Rough figures, taken from calculations and perturbed at random

## baddeleyite-type HfO₂, C_O–Hᵢ center
approximate HSE06 hybrid DFT results
pairing energy (positive if bound) for E_F = E_v + E_g/2: 1.9 eV